These calculated values have been blurred a little, so none is exact.

The transition level above valence band (-3/-4) for a Ge dopant on an Al site neighboring a F dopant on an O site in α-alumina (#167) (remark: some electrons of F_O–Ge_Al(-3) may be the host's own; some electrons of F_O–Ge_Al(-4) may be the host's own), according to approximate HSE06, is 7.14 eV.
In the approximate HSE06 description of an Al-vacancy complex in Ge (germanium) (remark: Al_Ge–v_Ge(-2) may not be converged), the transition level above valence band (-2/-3) is about 0.7 eV.
According to approximate PBE0, the transition level above valence band (+2/+1) for the O self-interstitial neighboring the O self-interstitial in monoclinic hafnium oxide (#14) equals about 1.37 eV.
Based on approximate PBE0, the transition level above valence band (+3/+1) for C on O's site next to Ge on Al's site in alpha-Al2O3 (R-3c) (remark: C_O–Ge_Al(+3) has rearranged away from the named sites) is estimated at about 3.0 eV.
The approximate r2SCAN value of the transition level above valence band (-1/-2) for B on Si's site next to Ti on Si's site in β-Si3N4 (P63/m) is 4.09 eV.
The approximate PBE0 data give the transition level above valence band (0/-1) for Ca on Al's site next to Y on Al's site in α-Al2O3 (R-3c) as about 1.6 eV.
Within approximate HSE06, the transition level above valence band (0/-1) for a vacancy of Hf next to interstitial H in HfO2 (Pca21) (remark: the host may rearrange around v_Hf–H_i(0)) comes to about 1.23 eV.
Approximate PBE0 transition level above valence band (+4/+2) for a N dopant on an O site neighboring a Ge dopant on an Al site in corundum (alumina) (remark: Ge_Al–N_O(+4) may not be converged): about 1.15 eV.
With exchange and correlation described by approximate r2SCAN, the transition level above valence band (+1/0) for a vacant Si site neighboring an O dopant on a C site in 3C-silicon carbide is 0.36 eV.
With exchange and correlation described by approximate PBE0, the transition level above valence band (0/-1) for a Hf dopant on an Al site neighboring a F dopant on an O site in θ-alumina is about 5.40 eV.
Entry for O in an interstitial position in beta-silicon nitride (remark: the host may rearrange around O_i(-2)): approximate r2SCAN transition level above valence band (0/-2) = 1.90 eV.
What does approximate PBE0 give for the transition level above valence band (-1/-2) of a C dopant on an O site in ferroelectric orthorhombic hafnium oxide? about 4.13 eV.
The approximate r2SCAN prediction for the transition level above valence band (-1/-2) of a Zn dopant on an Al site neighboring a Ti dopant on an Al site in AlN (aluminum nitride) (remark: at or just beyond a band edge in HSE06) is about 5.2 eV.
The transition level above valence band (+4/+2) obtained with approximate r2SCAN for an oxygen divacancy in ZnO (zinc oxide) (remark: v_O–v_O(+4) may not be converged) is about 0.03 eV.
Here the transition level above valence band (+2/+1) for a Li dopant on a Ga site neighboring a Cl dopant on an O site in monoclinic gallium oxide (remark: the host may rearrange around Cl_O–Li_Ga(+2)) is given by approximate PBE0 as 1.23 eV.
For a system consisting of a Na dopant on a Ca site neighboring a La dopant on a Ca site in alpha-calcium fluoride, the approximate r2SCAN transition level above valence band (+1/0) is 0.18 eV.
